Estimates for ideal, clean interfaces

With surrogate r2SCAN+rVV10, we obtain for Pd$_{3}$Te$_{2}$(110)/ThCu$_{2}$P$_{2}$(0001) (remark: this method failed a lab check: work of separation) a work of separation of 1.44 J/m².
With surrogate r2SCAN+rVV10, we obtain for Ag(110)/RbI(100) (remark: this method failed a lab check: work of separation) a work of separation of 0.43 J/m².